# Properties predicted by machine learning for materials that may not exist (not simulated directly)

formula  symmetry  method  estimated band gap [eV]
monoclinic Ni$_{2}$HF$_{3}$  P2$_{1}$/c  ML-r²SCAN+U  4.06
monoclinic zinc tungsten oxide (ZnWO$_{3}$)  P2$_{1}$/c  ML-r²SCAN  0.14
tetragonal yttrium chromium nickel phosphide (YCrNiP$_{2}$)  I-4m2  ML-r²SCAN  0.00
tetragonal lanthanum cobalt copper arsenide (La$_{4}$Co$_{12}$Cu$_{4}$As$_{11}$)  I4mm  ML-r²SCAN  0.00